Sr4LaZn3Ni27Pt6 in Fmmm was studied in ML-r2SCAN, quasi-harmonic to first order, where its average linear CTE at room temperature (r2SCAN) equals 12 ×10⁻⁶ K⁻¹.
the MoIr/AlN(10-10) interface was studied in ML-r2SCAN, where its interface energy per unit area equals 2.9 J/m².
Rb2Cu2SnTe4 in C2/c was studied in ML-r2SCAN (remark: without LO-TO splitting), where its highest Γ-point phonon frequency equals 198 1/cm.
Cs6ZnSi2 in C2/m was studied in ML-r2SCAN, where its conduction-band effective mass equals 0.5 m_e.